Throughout this document, values are a machine-learned model's estimates of what the named functional would produce, not calculations or measurements. Some random noise has been added.

The entry for a missing Y atom adjacent to a Sr atom occupying an Y lattice site (V_Y–Sr_Y) in C-type yttrium(III) oxide records the ML-HSE06 binding energy (positive if they attract) (between neutral defects) as -1.3 eV.
At the ML-HSE06 level, the E_bind for neutral pair from neutral constituents (positive means attraction) for a vacancy of O next to interstitial Pd in hexagonal La2O3 (P-3m1) is 3.3 eV.
The short answer is that the ML-HSE06 binding energy of the complex (> 0 is attractive) for neutral defects for the barium–sulfur complex (Ba_{Zn}–S_{O}) in wurtzite ZnO is -0.1 eV.
For reference, the ML-HSE06 binding energy (positive if they attract) (between neutral defects) for a Mo–Ag defect pair (Mo_Y–Ag_i) in cubic yttrium sesquioxide is 0.54 eV.
With ML-HSE06, the binding energy (positive if they attract) (between neutral defects) for P on As's site next to interstitial Ru in zinc-blende AlAs (F-43m) is about 0.1 eV.
Here the pairing energy (positive if bound) for neutral pair from neutral constituents for the V_O-As_O complex in rutile (titanium dioxide) is given by ML-HSE06 as 1.3 eV.
Property: binding energy of the complex (isolated defects minus complex) for neutral pair from neutral constituents; system: a complex of an O-for-P substitution and interstitial Pt in zinc-blende gallium monophosphide; ML-HSE06 value: about 0.9 eV.
In this work, the binding energy Eb for neutral pair from neutral constituents (positive means attraction) for a substitutional In impurity at the Ga site neighboring a Ni interstitial defect in zinc-blende GaSb (F-43m, no. 216) at the ML-HSE06 level is 0.4 eV.
Within ML-HSE06, the binding energy for neutral defects (positive if bound) for a complex of a Cu atom occupying a B lattice site and F in an interstitial position in cubic boron arsenide (F-43m) comes to 1.1 eV.
Result for the Ta–In complex (Ta_Zn–In_Zn) in cubic ZnTe, ML-HSE06 level, association energy (neutral defects, > 0 is attractive): 0.39 eV.
System: the Co-vacancy pair (Co$_{\mathrm{i}}$–v$_{\mathrm{Ti}}$) in anatase TiO$_2$; functional: ML-HSE06; E$_{bind}$ for neutral defects (positive means attraction): 6.78 eV.
Question: For a complex of Ge incorporated on the In sublattice and Si incorporated on the O sublattice in bixbyite indium(III) oxide (Ia-3), what is the E_bind for neutral pair from neutral constituents (isolated defects minus complex) in ML-HSE06? Answer: 1.41 eV.
Modelling the V_{O}-Sc_{Si} complex in sinoite (disilicon dinitride oxide) with ML-HSE06, one finds that the binding energy (positive if they attract) (between neutral defects) is about 3.16 eV.
Note on a pair made of a Ta interstitial and a Sc interstitial (Ta_i–Sc_i) in sinoite (Si2N2O): pairing energy (neutral defects, energy cost of separating the pair) with ML-HSE06 is 1.04 eV.
Within the ML-HSE06 approximation, the pair binding energy for neutral defects (energy released on pairing) for Si on As's site next to interstitial Ag in zinc-blende GaAs (F-43m) takes the value 0.9 eV.
When a complex of W-site Re and Se-site Si (ReW–SiSe) in 2H-tungsten(IV) selenide is treated with ML-HSE06, the binding energy (positive if they attract) (between neutral defects) is about 0.8 eV.
The ML-HSE06 value of the binding energy (positive if they attract) (between neutral defects) for a pair made of the Au interstitial and Ru at the Ca position in fluorite calcium fluoride is 5.4 eV.
